Surrogate-model predictions

When scandium (0001)/molybdenum diboride (01−12) (rhombohedral molybdenum diboride type) is calculated with surrogate r²SCAN+rVV10 (remark: this method has passed no lab check, and failed one on pairs that react), the work of separation is 4.16 J/m².
We ran surrogate r²SCAN+rVV10 on L10 platinum manganese (101) grown on hexagonal terbium (10-10) and found that its work of separation is 3.56 J/m².